Estimated by a model fitted to DFT

Crystal  Space group  System  Theory  Migration barrier [eV]
ZnO  P63mc  In migration by the interstitial mechanism, wurtzite, charge +3  ML-r²SCAN  1.16
Ge  Fd-3m  Cr migration by the interstitial mechanism, diamond-cubic, charge +2  surrogate r²SCAN  0.58
Si3N4  P63/m  Pt migration by the interstitial mechanism, β-phase, charge +2  ML-estimated r²SCAN  0.67
hexagonal La<sub>2</sub>O<sub>3</sub>  -  Ag<sub>i</sub> diffusion, charge state +2  ML-estimated r²SCAN  1.11
ZrSiO4  I41/amd  As migration by the vacancy mechanism, zircon-type, on O's site, paired with a vacancy of O, charge +1  ML-estimated r²SCAN  2.69
rhombohedral LaAlO<sub>3</sub>  -  N<sub>i</sub> diffusion, charge state -3  ML-predicted r²SCAN  1.62
SrTiO3  I4/mcm  Al migration by the interstitial mechanism, tetragonal, charge +1  ML-predicted r²SCAN  1.16
monoclinic ZrO<sub>2</sub>  -  Se–vacancy pair moving on the O sublattice, charge state +2  ML-estimated r²SCAN  2.53